Compound & Method & Remark & Work of separation per unit area [J/m²] \\
\hline
tetragonal TaO2 (100) on orthorhombic BaSiN2 (010) & ML-r2SCAN+rVV10 & this method failed a lab check & 0.6 \\